Neural-network predictions for materials that may not exist:

| formula | symmetry | theory | bulk modulus B_0 [GPa] |
|---|---|---|---|
| tetragonal CuSn2InS4 | I-4 | ML-r²SCAN | 41.6 |